Task: estimate the ML-r2SCAN+rVV10 result for Co2H7PS6Zr8 [Cc, No. 9].
Answer: universal anisotropy index A^U 0.238

Task: estimate the ML-r2SCAN+SOC result for CdCl6Ge [P-31c, No. 163].
Answer: spin-splitting coefficient α for conduction electrons 0.0000 eV Å

Task: estimate the ML-r²SCAN result for Ni4SrY [F-43m, No. 216].
Answer: solar-weighted absorptance of an optically thick sample 39.4 %

Q: What does ML-r²SCAN give for ZrCu2TeSeS [Cmm2] (at 300 K)?
A: The median phonon group velocity (heat-carrying modes) is 1.85 km/s.